Approximate values from a learned model for materials that may not exist (not calculations)

With ML-r²SCAN, we obtain for Au3 Pd1 (10-10) [P6_3/mmc] a surface energy of 1.04 J/m².
Calculations on Bi3 O12 Sr5 [P-62m] with ML-HSE06 yield an estimated band gap of 0.00 eV.
Calculations on LaAm4N5 [I4/m] with ML-r²SCAN yield a plasma frequency of 1.96 eV.
Calculations on the ZrW2/β-Ga2O3(100) metal-semiconductor junction with ML-r²SCAN yield an interface energy of -2.34 J/m².
Calculations on Al1 O4 W1 (001) [Immm] (from the bulk band edges) with ML-r2SCAN+rVV10 yield an ionization potential of 6.67 eV.
Calculations on Ga2 Pt9 Ti1 [Immm] with ML-r²SCAN yield a formation energy of -0.61 eV per atom.
With ML-r2SCAN with HSE06 band edges, we obtain for the Pd/3C-SiC(100) metal-semiconductor junction (remark: this method failed a lab check) an electron barrier of 0.71 eV.
With ML-r2SCAN+rVV10, we obtain for Ag1 Mg1 P1 S4 [I-4] a mean electron effective mass of 1.33 electron masses.